Surrogate-model predictions

{"compound": "Pm-3m FeNi3(110) grown on Pnma SrGd2O4(001)", "method": "ML-predicted r²SCAN+rVV10", "remark": "this method failed a lab check: work of separation", "separation work [J/m2]": 1.67}
{"compound": "Fm-3m HgPo(110) grown on I4/mcm Nb5Ge3(110)", "method": "ML-predicted r²SCAN+rVV10", "separation work [J/m2]": 2.55}